Task: estimate the ML-r2SCAN+rVV10 shifted to the HSE06 gap result for (NH4)(N3) (space group Pmna).
Answer: α_direct at λ = 589 nm 0.0 per μm

Task: estimate the ML-r2SCAN result for Cd3TcPd2F18 (space group P3112).
Answer: Pugh's ratio B/G 2.59

Q: What does ML-r2SCAN give for monoclinic Sn3RuLa3 (space group C2/m)?
A: The ρλ figure of merit along the worst transport axis is 59 ×10⁻¹⁶ Ω m².

Task: estimate the ML-r2SCAN result for orthorhombic Pt10Cu2Zr (space group Fmmm).
Answer: interband part of Im ε(ω) at a photon energy of 2 eV 25.7